None of the values below was calculated or measured; each is a machine-learned estimate of what the named method would yield. Some random noise has been added.

ML-predicted r2SCAN interface segregation energy (referenced to the dopant inside the semiconductor, negative if the best interface site attracts it) for the As-on-Si substitution at the interface of HfOs (relaxed from COD 1523505) on silicon(110) (remark: an idealized interface): about -0.9 eV.
Property: film-substrate work of separation (including relaxation, with the impurity remaining on the surface where it is more stable); system: an interface holding N at 0.40 monolayer coverage between tungsten(110) and N-terminated tantalum nitride (11-21) (ε-TaN structure) (remark: this method has passed no lab check, and failed one on pairs that react); ML-predicted r2SCAN+rVV10 value: about 2.9 J m-2.
In ML-predicted HSE06, the association energy (neutral defects, > 0 is attractive) associated with the (Zr_Si–Crᵢ) defect complex in zinc-blende Si₀.₅Ge₀.₅ (an ordered alloy) is 1.1 eV.
The value we adopt for the ML-predicted r2SCAN segregation energy (energy change on moving the dopant from inside the semiconductor to its most stable interface site) of a single Sn atom replacing Si at the interface of silicon(110) with an overlayer of ScIr (remark: an idealized interface) is about -0.26 eV.
The predicted binding energy E$_b$ (neutral defects, energy released on pairing) for hydrogen replacing arsenic next to oxygen replacing arsenic (HAs–OAs) in zinc-blende BAs, using ML-predicted HSE06, is 2.18 eV.
Our ML-predicted r2SCAN estimate of the segregation energy per atom (most stable interface position minus a position inside the semiconductor) for a single In atom replacing Si sitting between the gold film and the SiGe(001) surface (remark: an idealized interface) is -0.4 eV.
Based on ML-predicted HSE06, the association energy for neutral pair from neutral constituents (positive = bound) for a vacancy of N next to Ru on Ga's site in wurtzite GaN (P63mc) is estimated at 1.9 eV.
If you need the complex binding energy for neutral defects (positive if bound) for In on Ge's site next to Mn on Ge's site in diamond-cubic Ge (Fd-3m), ML-predicted HSE06 gives about 0.1 eV.
Using ML-predicted r2SCAN+rVV10, we find that the relaxed work of separation for a film of bismuth(0001) on Sc-terminated scandium diboride (0001) (aluminium diboride structure) with P at 7.2 atoms per nm² at the interface (remark: this method has passed no lab check, and failed one on pairs that react) is about 0.4 J m-2.
Entry for the Se-on-Si substitution placed at the lead-on-silicon(001) interface (remark: an idealized interface): ML-predicted r2SCAN solute segregation energy (energy with the dopant at its preferred interface site less that with it in the semiconductor) = -2.78 eV.
Within ML-predicted r2SCAN, the segregation energy per atom (most stable interface position minus a position inside the semiconductor) for S on the Si sublattice at the junction of titanium carbide and silicon(111) (remark: an idealized interface) comes to -2.6 eV.
In ML-predicted r2SCAN+rVV10, the work of separation after relaxation associated with the palladium(111)/hafnium oxide (210) (polar orthorhombic hafnia structure) interface with 1.3e15 atoms/cm² of Mg (remark: this method failed a lab check: a work of adhesion's change between two substrates) is 1.7 J m-2.
